Values estimated by a neural network (not simulated directly).

formula & symmetry & system & theory & remark & result \\
\hline
CuPbAsS$_{3}$ & R3 & - & ML-r²SCAN & - & mean electron mass 0.68 m_e \\
InNiBaO$_{4}$ & R$\bar{3}$ & - & ML-r2SCAN+U and HSE06 & - & static permittivity 15.3 \\
SnS$_{2}$ & R$\bar{3}$m & interstitial H, at the chemical potential limit most favorable to the defect & ML-r2SCAN+rVV10 with HSE06 band edges & further charges may be stable & formation energy with Fermi level in mid gap 0.56 eV \\
a-Sn–Ti–B–O (24.4 at.% Sn, 5.8 at.% Ti, 3.7 at.% B and 66 at.% O) & - & - & ML-r2SCAN+rVV10 & a learned potential made the glass & density 5.84 g/cm³ \\
PbTiO$_{3}$/CaTiO$_{3}$ heterostructure, pseudomorphic on LaAlO$_{3}$(001) & - & - & an ML model of a dielectric-dependent hybrid+SOC & this method failed a lab check & electron barrier from the first layer into the second 0.33 eV \\
Ra$_{4}$BrO & Cmcm & - & ML-r²SCAN & - & predicted band gap 0.00 eV \\
Hf10Tl9IO3 & P21 & - & ML-r2SCAN+rVV10 & - & predicted band gap 0.00 eV \\
GaN/In$_{0.125}$Al$_{0.4375}$Ga$_{0.4375}$N heterostructure, pseudomorphic on In$_{0.1875}$Ga$_{0.8125}$N(0001) & - & - & ML-HSE06+SOC & this method failed a lab check & hole barrier from the first layer into the second 0.20 eV \\